# Values estimated by a neural network for known or invented materials

When a film of Sr3Cr on a-ZrO2 is calculated with ML-DFT (r2SCAN) (remark: a learned potential made the glass), the unrelaxed work of separation is 3.2 J/m².
We ran ML-DFT (r2SCAN) on IrPt on amorphous HfO2 with 2 O/nm² between them (remark: a learned potential made the glass) and found that its unrelaxed work of separation is 2.0 J/m².
We ran ML-DFT (r2SCAN) on a film of crystalline Ru3Ti on a-HfSiO4 (remark: a learned potential made the glass) and found that its unrelaxed work of separation is 2.0 J/m².
When a film of Hf3Tl on a-Al2O3 is calculated with ML-DFT (r2SCAN) (remark: a learned potential made the glass), the unrelaxed work of separation is 2.0 J/m².
We ran ML-DFT (r2SCAN) on a film of CuSi on a-Al2O3 (remark: a learned potential made the glass) and found that its unrelaxed work of separation is 1.2 J/m².
We ran ML-DFT (r2SCAN) on a film of Sc3Os on a-ZrO2 (remark: a learned potential made the glass) and found that its unrelaxed work of separation is 4.3 J/m².
When a film of Mo3Ga on a-Al2O3 is calculated with ML-DFT (r2SCAN) (remark: a learned potential made the glass), the unrelaxed work of separation is 1.2 J/m².
We ran ML-DFT (r2SCAN) on a film of largely disordered BePt on a-HfSiO4 (remark: a learned potential made the glass) and found that its unrelaxed work of separation is 1.9 J/m².
We ran ML-DFT (r2SCAN) on a film of BeZr on a-HfO2 (remark: a learned potential made the glass) and found that its unrelaxed work of separation is 3.6 J/m².
When a film of Ti3Y on a-SiO2 is calculated with ML-DFT (r2SCAN) (remark: a learned potential made the glass), the unrelaxed work of separation is 3.3 J/m².
We ran ML-DFT (r2SCAN) on crystalline Ti3ZrC4 on amorphous HfO2 with 2 O/nm² between them (remark: a learned potential made the glass) and found that its unrelaxed work of separation is 4.0 J/m².
When a film of PdTi on a-ZrO2, with 4.5 O/nm² at the interface is calculated with ML-DFT (r2SCAN) (remark: a learned potential made the glass), the unrelaxed work of separation is 4.1 J/m².
We ran ML-DFT (r2SCAN) on a film of Zr3Pt on a-HfO2 (remark: a learned potential made the glass) and found that its unrelaxed work of separation is 3.5 J/m².
We ran ML-DFT (r2SCAN) on AlLa on amorphous HfSiO4 with 2 O/nm² between them (remark: a learned potential made the glass) and found that its unrelaxed work of separation is 2.2 J/m².
We ran ML-DFT (r2SCAN) on a film of Cr3Os on a-ZrO2 (remark: a learned potential made the glass) and found that its unrelaxed work of separation is 3.2 J/m².
We ran ML-DFT (r2SCAN) on a film of crystalline VTiC2 on a-Al2O3, with 7 O/nm² at the interface (remark: a learned potential made the glass) and found that its unrelaxed work of separation is 2.1 J/m².